These calculated values have been blurred a little, so none is exact

cubic Y2O3, 1NN complex of the Hf-on-Y substitution with one Si atom in place of a host Y atom by approximate HSE06 => transition level for +2/0 relative to the VBM 4.33 eV